These calculated values have been blurred a little, so none is exact.

The metastable (+1/0) CTL above the VBM that approximate HSE06 hybrid DFT assigns to the oxygen–hydrogen complex (O_P–H_i) in 3C-gallium(III) phosphide is about 0.4 eV.
For Ga on Zr's site next to N on O's site in monoclinic ZrO2 (P21/c) (remark: Ga_Zr–N_O(+6) may not be converged), we find the approximate r2SCAN meta-GGA metastable (+6/+5) CTL above the VBM to be about 0.4 eV.
Evaluating the metastable acceptor ionization energy (0/-1) for the magnesium–zirconium complex (Mg_Sc–Zr_Sc) in cubic scandium(III) oxide with approximate PBE0 gives about 5.51 eV.
System: Mg on Zr's site next to a vacancy of O in monoclinic ZrO2 (P21/c) (remark: the host may rearrange around Mg_Zr–v_O(+2)); functional: approximate HSE06 hybrid DFT; metastable (+2/+1) CTL above the VBM: about 1.26 eV.
[approximate HSE06 hybrid DFT] The metastable (-1/-2) CTL above the VBM for Mg on Ti's site next to Y on Ti's site in anatase TiO2 (I41/amd) is about 1.5 eV.
The metastable (+1/0) CTL above the VBM that approximate r2SCAN meta-GGA assigns to the fluorine–fluorine complex (F_O–F_O) in cubic scandium(III) oxide (Ia-3, cubic) is 4.44 eV.
Checked the approximate PBE0 metastable (-1/-2) CTL above the VBM for a missing yttrium atom (v_Y) in cubic yttrium(III) oxide (Ia-3, cubic) and got 2.3 eV.
System: the phosphorus–hydrogen complex (P_Si–H_i) in zinc-blende carborundum; functional: approximate HSE06 hybrid DFT; metastable (+2/+1) CTL above the VBM: about 2.13 eV.
For the metastable acceptor ionization energy (0/-1) of the aluminum–vacancy complex (Al_Si–v_O) in alpha-quartz silicon dioxide (P3_221, trigonal), approximate r2SCAN meta-GGA yields about 2.84 eV.
The metastable acceptor ionization energy (0/-1) that approximate HSE06 hybrid DFT assigns to the chlorine–oxygen complex (Cl_O–O_i) in monoclinic zirconium oxide (remark: Cl_O–O_i(0) has rearranged away from the named sites) is about 2.0 eV.
Going by approximate r2SCAN meta-GGA, the metastable (+4/+3) CTL above the VBM for the nitrogen–hydrogen complex (N_O–H_i) in indium gallium zinc oxide (P2/m, monoclinic, long-range-ordered alloy) should be about -0.29 eV.
